Machine-learning estimates, not calculations

Crystal  Theory  Remark  Work of separation (WoS) [J m⁻²]
C15 YNi$_{2}$(100)/cubic Cu$_{3}$NbS$_{4}$(100) interface  surrogate r2SCAN+rVV10  this method failed a lab check: work of separation  1.9
tetragonal Mo$_{5}$Ge$_{3}$(110)/fcc Al(110) interface  surrogate r2SCAN+rVV10  -  3